Within ML-r2SCAN+rVV10, amorphous As21Se39S40 (remark: a learned potential made the glass) is found to have a density of 3.45 g cm⁻³.
Hydrogen in an interstitial position (H_{i}) in BaCa5Te6 (C2/m) (growth conditions most conducive to defect formation) was studied in ML-r2SCAN+rVV10 with HSE06 band edges (remark: further charges may be stable), where its energy of defect formation with the Fermi level at the gap centre equals 2.01 eV.
Within ML-r2SCAN+rVV10 with HSE06 band edges, monolayer ZrNCl on RhTe2 (remark: this method failed a lab check) is found to have an electron Schottky barrier of 0.50 eV.
Antisite germanium on the nitrogen sublattice (Ge_{N}) in magnesium germanium nitride (Pna21) was studied in ML-HSE06 hybrid DFT (remark: further charges may be stable), where its (+/0) CTL above the VBM equals 1.54 eV.